Estimates, from a fitted model

# ML-estimated linear thermal expansivity [ppm/°C]; ML-estimated thermal conductivity [W/(m K)]; ML-estimated bulk modulus K [GPa]
Li$_2$HfO$_3$ 15.2, 3.88, 104
CaNi$_2$Sn$_3$ 15.0, 25.2, 85
ZrSc 8.4, 18.9, 70
Zr$_{0.85}$Sn$_{0.15}$O$_2$ 7.2, 3.61, 190
Ru0.1Au0.9 14.0, 33.9, 163
RbCdClI2 29.5, 0.372, 17.3
Ga2SiO5 (space group P-1) 7.2, 7.6, 160
BaLa$_2$MgO$_5$ 13.4, 1.97, 111
Bi$_2$PtO$_4$ (space group #130) 11.3, 2.45, 63
LuNbAl$_2$ 10.3, 25.9, 107